Zn3Pt2Ca3 in P-62m | ML-r2SCAN | DOS at EF with SOC 0.459 per eV per atom
ordered Hf0.75Zr0.25Ta2Zn in P63/mmc | ML-r2SCAN | DOS at EF with SOC 0.88 per eV per atom